ML estimates (not first-principles results)

ML-r2SCAN+rVV10 with HSE06 band edges predicts that Zr_Y in YCuTe2 (No. 156) (remark: further charges may be stable) has a donor level (0/+) above E_v of 0.67 eV.
ML-r2SCAN with HSE06 band edges predicts that interstitial H in Mo2O3(AsO4)2 (Pnma) (remark: further charges may be stable) has a donor level (0/+) above E_v of 3.05 eV.